Neural-network predictions (not calculations).

With ML-DFT (r2SCAN), we obtain for the Sr$_3$Pr$_3$Ru$_2$SbO$_{14}$ (10$\bar{1}$0) surface [P321, trigonal] (remark: 4f levels left out) a valence band maximum below the vacuum level of 3.9 eV.
With ML-r2SCAN+rVV10, we obtain for TaSi$_2$(10$\bar{1}$1) grown on SiO$_2$(101) (P4$_1$2$_1$2) (remark: this method failed a lab check) a work of separation per unit area of 2.2 J m⁻².